Within ML-r²SCAN+rVV10 with HSE06 band edges, 1L-SnSe on a Sc(10-10) electrode (remark: this method failed a lab check) is found to have a ΦBn of 0.60 eV.

1L-PtTe2 on a HfTe2 electrode was studied in ML-r²SCAN+rVV10 with HSE06 band edges (remark: this method failed a lab check), where its ΦBn equals 0.85 eV.

monolayer Sb2Te3 on AuIn2(111) was studied in ML-r²SCAN+rVV10 with HSE06 band edges (remark: this method failed a lab check), where its ΦBn equals -0.23 eV.

Within ML-r²SCAN+rVV10 with HSE06 band edges, monolayer BiOI on Au(100) (remark: this method failed a lab check) is found to have a ΦBn of -0.31 eV.

Within ML-r²SCAN+rVV10 with HSE06 band edges, 1L-Bi2Te3 on a Tl(10-10) electrode (remark: this method failed a lab check) is found to have a ΦBn of -0.81 eV.

1L-SnSe on a Cu(110) electrode was studied in ML-r²SCAN+rVV10 with HSE06 band edges (remark: this method failed a lab check), where its ΦBn equals 0.56 eV.

Within ML-r²SCAN+rVV10 with HSE06 band edges, 1L-α-In2Se3 (tetrahedral In down) on a Zn(10-10) electrode (remark: this method failed a lab check) is found to have a ΦBn of 0.24 eV.

monolayer PdSe2 on Mg(0001) was studied in ML-r²SCAN+rVV10 with HSE06 band edges (remark: this method failed a lab check), where its ΦBn equals 0.91 eV.

Within ML-r²SCAN+rVV10 with HSE06 band edges, 1L-α-In2Se3 (tetrahedral In down) on a Mg(0001) electrode (remark: this method failed a lab check) is found to have a ΦBn of 0.07 eV.

Within ML-r²SCAN+rVV10 with HSE06 band edges, monolayer GaTe on Ti(0001) (remark: this method failed a lab check) is found to have a ΦBn of 0.67 eV.

1L-ZrSe3 on a Pt(111) electrode was studied in ML-r²SCAN+rVV10 with HSE06 band edges (remark: this method failed a lab check), where its ΦBn equals 0.33 eV.

Within ML-r²SCAN+rVV10 with HSE06 band edges, 1L-WS2 on a Ru(0001) electrode (remark: this method failed a lab check) is found to have a ΦBn of 0.78 eV.

monolayer phosphorene on As(0001) was studied in ML-r²SCAN+rVV10 with HSE06 band edges (remark: this method failed a lab check), where its ΦBn equals 0.61 eV.

1L-WSe2 on a RuO2(110) electrode was studied in ML-r²SCAN+rVV10 with HSE06 band edges (remark: this method failed a lab check), where its ΦBn equals 1.63 eV.

1L-antimonene on a Mo(111) electrode was studied in ML-r²SCAN+rVV10 with HSE06 band edges (remark: this method failed a lab check), where its ΦBn equals 1.03 eV.

1L-MoSSe (Se side down) on an As(0001) electrode was studied in ML-r²SCAN+rVV10 with HSE06 band edges (remark: this method failed a lab check), where its ΦBn equals 0.66 eV.

Within ML-r²SCAN+rVV10 with HSE06 band edges, 1L-Bi2Te3 on an Ir(111) electrode (remark: this method failed a lab check) is found to have a ΦBn of -0.59 eV.

Within ML-r²SCAN+rVV10 with HSE06 band edges, 1L-WSSe (Se side down) on a Pd(111) electrode (remark: this method failed a lab check) is found to have a ΦBn of 1.27 eV.

Within ML-r²SCAN+rVV10 with HSE06 band edges, 1L-h-BN on a NiSi2(111) electrode (remark: this method failed a lab check) is found to have a ΦBn of 3.20 eV.

Within ML-r²SCAN+rVV10 with HSE06 band edges, 1L-HfSe2 on a Ta2Se electrode (remark: this method failed a lab check) is found to have a ΦBn of 0.18 eV.

1L-WSe2 on a HfTe2 electrode was studied in ML-r²SCAN+rVV10 with HSE06 band edges (remark: this method failed a lab check), where its ΦBn equals 1.35 eV.

1L-SnSe on a HfSiS electrode was studied in ML-r²SCAN+rVV10 with HSE06 band edges (remark: this method failed a lab check), where its ΦBn equals 1.30 eV.

1L-BiOCl on a Cr(110) electrode was studied in ML-r²SCAN+rVV10 with HSE06 band edges (remark: this method failed a lab check), where its ΦBn equals -0.29 eV.

1L-PtS2 on an AuAl2(111) electrode was studied in ML-r²SCAN+rVV10 with HSE06 band edges (remark: this method failed a lab check), where its ΦBn equals 1.02 eV.